Surrogate-model predictions

{"compound": "AuZn(111) grown on HfIr3(100)", "method": "estimated r2SCAN+rVV10", "work of separation [J/m²]": 3.86}
{"compound": "BaNiF6(11-20) grown on BeSe(110)", "method": "estimated r2SCAN+rVV10", "work of separation [J/m²]": 0.68}
{"compound": "Re(0001) on RuO2(101) (rutile structure)", "method": "estimated r2SCAN+rVV10", "remark": "this method has passed no lab check, and failed one on pairs that react", "work of separation [J/m²]": 3.48}
{"compound": "TaN-ended tungsten carbide-structured TaN(10−11)/Sr(001) interface", "method": "estimated r2SCAN+rVV10", "remark": "this method has passed no lab check, and failed one on pairs that react", "work of separation [J/m²]": 1.96}
{"compound": "Cu3Au(111) grown on TiB2(0001)", "method": "estimated r2SCAN+rVV10", "work of separation [J/m²]": 4.33}
{"compound": "Cs2ZrCl6(110) grown on Ba3W2O9(01-12)", "method": "estimated r2SCAN+rVV10", "work of separation [J/m²]": 0.25}
{"compound": "Bi2GeO5(100) grown on GaAs(110)", "method": "estimated r2SCAN+rVV10", "work of separation [J/m²]": 1.13}
{"compound": "Ta2C(01-11) grown on ZrMo2(111)", "method": "estimated r2SCAN+rVV10", "work of separation [J/m²]": 4.95}
{"compound": "ZrNi3(10-10) grown on Er(10-11)", "method": "estimated r2SCAN+rVV10", "work of separation [J/m²]": 3.82}
{"compound": "Pm-3m Fe4N(110) on F-43m GaP(110)", "method": "estimated r2SCAN+rVV10", "remark": "this method failed a lab check: work of separation", "work of separation [J/m²]": 2.64}
{"compound": "Ti-ended Ti2SC(0001)/Pb(111) interface", "method": "estimated r2SCAN+rVV10", "remark": "this method has passed no lab check, and failed one on pairs that react", "work of separation [J/m²]": 2.6}
{"compound": "ZrRh3(100) grown on Hf2Te(001)", "method": "estimated r2SCAN+rVV10", "work of separation [J/m²]": 2.77}
{"compound": "Fm-3m Ag(100) on F-43m InP(110)", "method": "estimated r2SCAN+rVV10", "remark": "this method failed a lab check: work of separation", "work of separation [J/m²]": 1.27}
{"compound": "NbAs(103) grown on Na(100)", "method": "estimated r2SCAN+rVV10", "work of separation [J/m²]": 1.11}
{"compound": "La3TaO7(001) grown on cubic GaN(110)", "method": "estimated r2SCAN+rVV10", "work of separation [J/m²]": 1.57}
{"compound": "NaTaO3(001)/Cd(0001) interface", "method": "estimated r2SCAN+rVV10", "remark": "this method failed a lab check: a work of adhesion's change between two substrates", "work of separation [J/m²]": 0.45}